Values estimated by a neural network

ML-DFT (r2SCAN) run on V4NiRh4 (Fdd2), (010) surface finished: work function = 4.59 eV